Estimated by a model fitted to DFT

{"formula": "I4/mmm Ba2SnO4(001) on R-3m GaGeTe(0001)", "xc": "ML-estimated r²SCAN+rVV10", "work of separation [J/m²]": 0.31}